# Approximate values from a learned model for possibly hypothetical materials

Calculations on TaRb<sub>3</sub>H<sub>8</sub> (0 1 0) (space group No. 15) (from the bulk band edges) with ML-hybrid DFT (HSE06) yield an electron affinity (EA) of 0.53 eV.
Calculations on the (210) surface of BaSe (space group Fm-3m) (from the bulk band edges) with ML-hybrid DFT (HSE06) yield an electron affinity (EA) of 2.08 eV.
With ML-DFT (r2SCAN), we obtain for ZrO<sub>2</sub> (0 0 1) (space group No. 14) (from the bulk band edges) an electron affinity (EA) of 3.36 eV.
Calculations on Ac<sub>2</sub>CeK<sub>3</sub>S<sub>6</sub> (0 0 1) (space group No. 12) (from the bulk band edges) with ML-r2SCAN+rVV10 yield an electron affinity (EA) of 1.15 eV.
Calculations on the (010) surface of ZnWSiN4 (space group Pna21) (from the bulk band edges) with ML-DFT (r2SCAN) yield an electron affinity (EA) of 3.40 eV.
Calculations on the (001) surface of SrTeO3 (space group P-1) (from the bulk band edges) with ML-hybrid DFT (HSE06) yield an electron affinity (EA) of 1.55 eV.
Calculations on SbMnGaO<sub>5</sub> (0 1 1) (space group No. 55) (from the bulk band edges) with ML-hybrid DFT (HSE06) yield an electron affinity (EA) of 4.08 eV.
With ML-DFT (r2SCAN), we obtain for Ag<sub>3</sub>Re<sub>7</sub>NbRb<sub>7</sub>O<sub>32</sub> (1 1 4) (space group No. 115) (from the bulk band edges) an electron affinity (EA) of 3.08 eV.
Calculations on Hf<sub>7</sub>TeO<sub>16</sub> (0 1 1) (space group No. 1) (from the bulk band edges) with ML-hybrid DFT (HSE06) yield an electron affinity (EA) of 2.56 eV.
With ML-DFT (r2SCAN), we obtain for the (011) surface of Y6BO6N3 (space group Cmcm) (from the bulk band edges) an electron affinity (EA) of 2.48 eV.
With ML-DFT (r2SCAN), we obtain for Zn<sub>2</sub>NiB<sub>2</sub>F<sub>14</sub> (0001) (space group No. 147) (from the bulk band edges) an electron affinity (EA) of 8.07 eV.
With ML-DFT (r2SCAN), we obtain for MgLiH<sub>3</sub> (11-20) (space group No. 148) (from the bulk band edges) an electron affinity (EA) of 1.99 eV.
Calculations on VGa<sub>2</sub>Cl<sub>8</sub> (1 1 -1) (space group No. 15) (from the bulk band edges) with ML-hybrid DFT (HSE06) yield an electron affinity (EA) of 3.31 eV.
With ML-hybrid DFT (HSE06), we obtain for MgCa<sub>2</sub>Si<sub>2</sub>O<sub>7</sub> (1 0 0) (space group No. 113) (from the bulk band edges) an electron affinity (EA) of 2.07 eV.
Calculations on GaRbCl<sub>4</sub> (1 1 -1) (space group No. 13) (from the bulk band edges) with ML-hybrid DFT (HSE06) yield an electron affinity (EA) of 2.61 eV.
With ML-DFT (r2SCAN), we obtain for Ca<sub>2</sub>Sr<sub>3</sub>Si<sub>2</sub>N<sub>6</sub> (1 1 -1) (space group No. 15) (from the bulk band edges) an electron affinity (EA) of -0.09 eV.
Calculations on Ru<sub>2</sub>CuRb<sub>4</sub>O<sub>7</sub> (1 0 -1) (space group No. 2) (from the bulk band edges) with ML-hybrid DFT (HSE06) yield an electron affinity (EA) of 1.54 eV.
With ML-hybrid DFT (HSE06), we obtain for V<sub>2</sub>TbCs<sub>2</sub>RbO<sub>8</sub> (01-11) (space group No. 164) (from the bulk band edges) (remark: 4f levels left out) an electron affinity (EA) of 1.73 eV.
With ML-DFT (r2SCAN), we obtain for Na<sub>3</sub>VO<sub>4</sub>·3H<sub>2</sub>O (01-15) (space group No. 146) (from the bulk band edges) an electron affinity (EA) of 1.93 eV.
With ML-hybrid DFT (HSE06), we obtain for MgCaBa<sub>2</sub>H<sub>8</sub> (2 0 -1) (space group No. 4) (from the bulk band edges) an electron affinity (EA) of 1.33 eV.
Calculations on CaB<sub>2</sub>H<sub>8</sub> (1 1 0) (space group No. 136) (from the bulk band edges) with ML-DFT (r2SCAN) yield an electron affinity (EA) of 2.19 eV.
With ML-DFT (r2SCAN), we obtain for V<sub>2</sub>S<sub>5</sub> (4 0 -1) (space group No. 12) (from the bulk band edges) an electron affinity (EA) of 5.46 eV.
With ML-hybrid DFT (HSE06), we obtain for GaScS<sub>3</sub> (0 2 1) (space group No. 36) (from the bulk band edges) an electron affinity (EA) of 4.13 eV.
With ML-DFT (r2SCAN), we obtain for Ba<sub>3</sub>CO<sub>5</sub> (1 1 2) (space group No. 140) (from the bulk band edges) an electron affinity (EA) of -1.11 eV.